compound; space group; functional; refractive index (RI)
monoclinic LiFeSiO₄; Pc, #7; ML-hybrid DFT (HSE06); 1.70
triclinic Rb₂Ga₂Co₂GeO₈; P1̄, #2; ML-hybrid DFT (HSE06); 1.71
La3Y3Te2Se3S4; P321; ML-DFT (r2SCAN); 2.69
monoclinic Sr₂GeS₄; P2₁, #4; ML-r²SCANh, of the electrons alone, at long wavelengths; 2.12
tetragonal Li₃TeS₃Cl; P4₁2₁2, #92; ML-DFT (r2SCAN); 2.12
cubic CrSbS; P2₁3, #198; ML-DFT (r2SCAN); 4.07
Fe5O6; C2/m; ML-hybrid DFT (HSE06); 2.46
monoclinic BaYAgS₃; C2/m, #12; ML-hybrid DFT (HSE06); 2.39
orthorhombic Sr₃BiMnCrO₈; Amm2, #38; ML-hybrid DFT (HSE06); 2.30
Ca2Mg3CdNiS7; R-3m; ML-r²SCAN and r²SCAN+rVV10; 2.39
AlCrMo2O8; P2/c; ML-hybrid DFT (HSE06); 2.45
tetragonal CsTl₄GaAl₄Ge₅O₂₀; P4̄, #81; ML-HSE06, of the electrons alone, at long wavelengths; 1.70
tetragonal Zr₂RuPtSb₂; I4̄2d, #122; ML-hybrid DFT (HSE06); 3.88
monoclinic LiZrAg₂IrS₅; Pc, #7; ML-DFT (r2SCAN); 3.12
trigonal WAs₂Se₂; P3m1, #156; ML-r²SCAN, of the electrons alone, at long wavelengths; 3.43
rhombohedral ZnPbF₆; R3̄, #148; ML-hybrid DFT (HSE06); 1.563
monoclinic KZn₂Br₅; P2₁/m, #11; ML-r²SCAN, of the electrons alone, at long wavelengths; 1.76
rhombohedral NaBi₂PaS₆; R3, #146; ML-r²SCAN+rVV10 and PBEsol+U; 3.05
LiBi5Te5S2O; Ama2; ML-r²SCAN and r²SCAN+rVV10; 4.11
Ba7SnTa16O48; P-31m; ML-r²SCAN0, of the electrons alone, at long wavelengths; 1.88
GeSeS; P21/c; ML-r²SCAN, of the electrons alone, at long wavelengths; 2.40
In4Sb4O13; Pbam; ML-r²SCAN, of the electrons alone, at long wavelengths; 2.16
trigonal Ta₂Mn₁₂Ni₃O₂₀; P3m1, #156; ML-hybrid DFT (HSE06); 2.12
monoclinic AsSeS; P2₁, #4; ML-hybrid DFT (HSE06); 2.50
monoclinic SrCoCr₂O₈; C2/m, #12; ML-hybrid DFT (HSE06); 1.95
orthorhombic CaLaAgTe₃; Cmcm, #63; ML-r²SCAN and r²SCAN+rVV10; 2.88
monoclinic Ba₇La₇MgAg₇Te₈S₁₄; P2, #3; ML-r²SCAN and r²SCAN+rVV10; 2.61
rhombohedral Cu₂SnHgPbS₅; R3̄, #148; ML-DFT (r2SCAN); 3.30
monoclinic Sc₆WO₁₂; P2/m, #10; ML-hybrid DFT (HSE06); 2.10
rhombohedral ZnSF₆; R3̄, #148; ML-hybrid DFT (HSE06); 1.544
LaGeAsO6; P312; ML-DFT (r2SCAN); 1.92
Na3CrF6; P63/mcm; ML-hybrid DFT (HSE06); 1.386